# Properties predicted by machine learning for materials that may not exist (not calculations)

- a-Si0.7In0.3O1.85/4H-SiC: ML-r²SCAN with hybrid band edges (remark: a learned potential made the glass; this method failed a lab check) conduction-edge offset (Si0.7In0.3O1.85 relative to 4H-SiC) 0.2 eV
- a-Hf0.7Nb0.3O1.84N0.2/Si: ML-r²SCAN with hybrid band edges (remark: a learned potential made the glass; this method failed a lab check) conduction-edge offset (Hf0.7Nb0.3O1.84N0.2 relative to Si) 0.5 eV
- a-Si0.8Ta0.2O2.1/1L WS2: ML-r²SCAN with hybrid band edges (remark: a learned potential made the glass; this method failed a lab check) conduction-edge offset (Si0.8Ta0.2O2.1 relative to WS2) 1.8 eV
- a-B2Ti2O7/1L MoSe2: ML-r²SCAN with hybrid band edges (remark: a learned potential made the glass; this method failed a lab check) conduction-edge offset (B2Ti2O7 relative to MoSe2) 0.5 eV
- a-Y0.6Zr0.4O1.7/GaN: ML-r²SCAN with hybrid band edges (remark: a learned potential made the glass; this method failed a lab check) conduction-edge offset (Y0.6Zr0.4O1.7 relative to GaN) 1.5 eV
- a-AlO0.91N0.39/InP: ML-r²SCAN with hybrid band edges (remark: a learned potential made the glass; this method failed a lab check) conduction-edge offset (Al1O0.91N0.39 relative to InP) 2.4 eV
- amorphous Si0.7Sn0.3O2 on Si: ML-r²SCAN with hybrid band edges (remark: a learned potential made the glass; this method failed a lab check) conduction-edge offset (Si0.7Sn0.3O2 relative to Si) 0.9 eV
- amorphous Ho0.9Ca0.1O1.45 on InGaAs2: ML-r²SCAN with hybrid band edges (remark: a learned potential made the glass; this method failed a lab check; 4f levels left out) conduction-edge offset (Ho0.9Ca0.1O1.45 relative to InGaAs2) 2.5 eV
- amorphous Nb0.6Hf0.4O1.4N0.6 on GaN: ML-r²SCAN with hybrid band edges (remark: a learned potential made the glass; this method failed a lab check) conduction-edge offset (Nb0.6Hf0.4O1.4N0.6 relative to GaN) 0.2 eV
- a-Ti0.7Ge0.3O2/InAs: ML-r²SCAN with hybrid band edges (remark: a learned potential made the glass; this method failed a lab check) conduction-edge offset (Ti0.7Ge0.3O2 relative to InAs) 2.4 eV
- a-Si0.9B0.1O1.19N0.51/InP: ML-r²SCAN with hybrid band edges (remark: a learned potential made the glass; this method failed a lab check) conduction-edge offset (Si0.9B0.1O1.19N0.51 relative to InP) 4.0 eV
- a-Ga0.6Lu0.4O1.5/GaN: ML-r²SCAN with hybrid band edges (remark: a learned potential made the glass; this method failed a lab check) conduction-edge offset (Ga0.6Lu0.4O1.5 relative to GaN) 0.8 eV
- a-SiO1.71N0.19/SiGe: ML-r²SCAN with hybrid band edges (remark: a learned potential made the glass; this method failed a lab check) conduction-edge offset (Si1O1.71N0.19 relative to SiGe) 3.4 eV
- a-Hf2Y2O7/1L WSe2: ML-r²SCAN with hybrid band edges (remark: a learned potential made the glass; this method failed a lab check) conduction-edge offset (Hf2Y2O7 relative to WSe2) 2.3 eV
- amorphous Sr0.8Ga0.2O1.1 on GaN: ML-r²SCAN with hybrid band edges (remark: a learned potential made the glass; this method failed a lab check) conduction-edge offset (Sr0.8Ga0.2O1.1 relative to GaN) 1.2 eV
- amorphous Pr0.9La0.1O1.5 on GaN: ML-r²SCAN with hybrid band edges (remark: a learned potential made the glass; this method failed a lab check; 4f levels left out) conduction-edge offset (Pr0.9La0.1O1.5 relative to GaN) 1.4 eV
- a-Ti0.6Ge0.4O1.22N0.52/4H-SiC: ML-r²SCAN with hybrid band edges (remark: a learned potential made the glass; this method failed a lab check) conduction-edge offset (Ti0.6Ge0.4O1.22N0.52 relative to 4H-SiC) -0.3 eV
- amorphous Al2Hf2O7 on InAs: ML-r²SCAN with hybrid band edges (remark: a learned potential made the glass; this method failed a lab check) conduction-edge offset (Al2Hf2O7 relative to InAs) 3.6 eV
- a-Sc0.8Ba0.2S1.4/4H-SiC: ML-r²SCAN with hybrid band edges (remark: a learned potential made the glass; this method failed a lab check) conduction-edge offset (Sc0.8Ba0.2S1.4 relative to 4H-SiC) 0.2 eV
- amorphous Sc0.6Al0.4O0.91N0.39 on 4H-SiC: ML-r²SCAN with hybrid band edges (remark: a learned potential made the glass; this method failed a lab check) conduction-edge offset (Sc0.6Al0.4O0.91N0.39 relative to 4H-SiC) 0.5 eV
- a-Ba0.6Zn0.4O1.3/Si: ML-r²SCAN with hybrid band edges (remark: a learned potential made the glass; this method failed a lab check) conduction-edge offset (Ba0.6Zn0.4O1.3 relative to Si) 0.8 eV
- amorphous Si0.5Ta0.5O1.93N0.21 on GaAs: ML-r²SCAN with hybrid band edges (remark: a learned potential made the glass; this method failed a lab check) conduction-edge offset (Si0.5Ta0.5O1.93N0.21 relative to GaAs) 1.5 eV
- a-Ge0.6Hf0.4O2/GaN: ML-r²SCAN with hybrid band edges (remark: a learned potential made the glass; this method failed a lab check) conduction-edge offset (Ge0.6Hf0.4O2 relative to GaN) 1.5 eV
- a-ZrZnO3/1L MoTe2: ML-r²SCAN with hybrid band edges (remark: a learned potential made the glass; this method failed a lab check) conduction-edge offset (ZrZnO3 relative to MoTe2) 1.4 eV